Surrogate-model predictions

tetragonal NbRu(111) on top of hexagonal Nd(0001)
functional: estimated r2SCAN+rVV10
work of separation per unit area: 3.63 J/m²

cubic LaS(100) on top of tetragonal MoSi₂(001)
functional: estimated r2SCAN+rVV10
work of separation per unit area: 1.96 J/m²

orthorhombic NiSi(001) on top of orthorhombic ScAlN₂(010) [wurtzite (10-10)]
functional: estimated r2SCAN+rVV10
remark: this method failed a lab check: work of separation
work of separation per unit area: 3.75 J/m²

cubic Au(110) on top of monoclinic AlWO₄(201̄)
functional: estimated r2SCAN+rVV10
remark: this method failed a lab check: work of separation
work of separation per unit area: 0.78 J/m²